Approximate values from a learned model.

We ran ML-DFT (r2SCAN) on RbInHfO4 [P21/m] and found that its mean electron mass is 0.47 electron masses.

When CaBa2P2 [Ibam, No. 72] is calculated with ML-r2SCAN+rVV10, the mean electron mass is 0.49 electron masses.

When NaRb2Cs3Br6 [C2/m, No. 12] is calculated with ML-r2SCAN+rVV10, the mean electron mass is 0.38 electron masses.

When VTlCs4C2O11 [P-1, No. 2] is calculated with ML-DFT (r2SCAN), the mean electron mass is 3.7 electron masses.

When C11H11NO6 [P-1, No. 2] is calculated with ML-r2SCAN+rVV10, the mean electron mass is 7.2 electron masses.

We ran ML-r2SCAN+rVV10 on Rb3CeY2Se6 [C2/m] and found that its mean electron mass is 1.31 electron masses.

We ran ML-DFT (r2SCAN) on MgErCsTe3 [Cmcm, No. 63] and found that its mean electron mass is 0.57 electron masses.

We ran ML-r2SCAN+U on manganese uranate [Imma, No. 74] and found that its mean electron mass is 6.3 electron masses.

When C18H30F2N6O8 [P-1, No. 2] is calculated with ML-r2SCAN+rVV10, the mean electron mass is 10.0 electron masses.

When Nb2MgS4 [Pnnm, No. 58] is calculated with ML-DFT (r2SCAN), the mean electron mass is 0.63 electron masses.

We ran ML-r2SCAN+U on HfCoAc2O6 [P21/c, No. 14] and found that its mean electron mass is 13.9 electron masses.

We ran ML-r2SCAN+rVV10 on Hg3AsF3 [Pm, No. 6] and found that its mean electron mass is 0.32 electron masses.

When PdLi2H2F8 [C2/m, No. 12] is calculated with ML-DFT (r2SCAN), the mean electron mass is 5.3 electron masses.

We ran ML-r2SCAN+rVV10 on GaOF [Pmmn] and found that its mean electron mass is 0.37 electron masses.

When CaZnCsF5 [Imma, No. 74] is calculated with ML-DFT (r2SCAN), the mean electron mass is 0.54 electron masses.

We ran ML-DFT (r2SCAN) on FeSiTe [P21/c] and found that its mean electron mass is 1.55 electron masses.

When BeLu2S4 [Fd-3m, No. 227] is calculated with ML-DFT (r2SCAN), the mean electron mass is 0.33 electron masses.

We ran ML-HSE06 with spin-orbit coupling where it matters, over all directions on Ag6CdNa4K6P6 [P21, No. 4] and found that its mean electron mass is 0.34 electron masses.

We ran ML-DFT (r2SCAN) on Bi2Cd3Se3O16 [I-42m, No. 121] and found that its mean electron mass is 1.72 electron masses.

We ran ML-DFT (r2SCAN) on LiZnSeF6 [P42nm] and found that its mean electron mass is 5.6 electron masses.

When C4H6AuClN2 [P-1, No. 2] is calculated with ML-r2SCAN+rVV10, the mean electron mass is 2.08 electron masses.

We ran ML-r2SCAN+rVV10 on P10H19C5 [P-6, No. 174] and found that its mean electron mass is 3.0 electron masses.

When RbBiF4 [Cmcm] is calculated with ML-DFT (r2SCAN), the mean electron mass is 0.93 electron masses.

When GaSCl [C2/m, No. 12] is calculated with ML-r2SCAN+rVV10, the mean electron mass is 0.44 electron masses.